A fitted model's guesses for possibly hypothetical materials (not calculations):

[ML-DFT-HSE06] Mg2ZnSeS2 (Cmc21), Al at the Zn position (Al(Zn)) (remark: further charges may be stable): acceptor ionization energy (0/-) = 3.83 eV
[ML-r2SCAN+rVV10 with HSE06 band edges] RbK2Cu3P2 (R-3m), H in an interstitial position (H(i)), at the allowed chemical potentials that minimize its formation energy (remark: further charges may be stable): formation energy ΔE_f with the Fermi level at the center of the bandgap = 1.51 eV
[ML-r2SCAN+rVV10] La3CdAlS7 (P63), (10-13) face: ionization potential = 5.55 eV
[ML-DFT-r2SCAN] Ce2H2BrCl3 (P3m1): r2SCAN high-frequency relative permittivity = 3.91
[ML-r2SCAN+U] UV8Ge7Se8O24 (P-1): m_e* = 8.2 m_e
[ML-optB86b-vdW] lead(II) tellurite (PbTeO3) (P2/m): predicted bandgap = 2.54 eV
[ML-r2SCAN+U and HSE06] Ti3O5F (P-1): high-frequency dielectric constant ε_∞ = 5.40
[ML-DFT-r2SCAN] amorphous Al73B18Si9 (remark: a learned potential made the glass): mass density = 3.41 g/cm3
[ML-DFT-r2SCAN] Nb4NiGe (P4/mcc), neutral Nb vacancy (V(Nb)), Nb-rich growth conditions: defect formation energy = 2.81 eV
[ML-DFT-r2SCAN] SrHf2ZrSc2Fe9Au3 (P1): predicted bandgap = 0.00 eV
[ML-DFT-r2SCAN] V2Ni3As2P2 (I4/mmm): plasma frequency = 2.97 eV
[ML-DFT-r2SCAN] LaPdAl6 (R3m): plasma frequency = 3.55 eV